Neural-network predictions for materials that may not exist (not first-principles results).

Calculations on amorphous Si91Lu9 oxide with ML-r2SCAN (remark: a learned potential made the glass) yield a total dielectric constant (electronic + ionic) of 4.51.
With ML-r2SCAN, we obtain for amorphous Ga29As33In6Se32 (remark: a learned potential made the glass) a total dielectric constant (electronic + ionic) of 14.8.
With ML-r2SCAN, we obtain for non-crystalline Si33Al30Se34Te3 (remark: a learned potential made the glass) a total dielectric constant (electronic + ionic) of 10.9.
Calculations on non-crystalline 98ZrO2–2Nb2O5 (mol%) with ML-r2SCAN (remark: a learned potential made the glass) yield a total dielectric constant (electronic + ionic) of 24.4.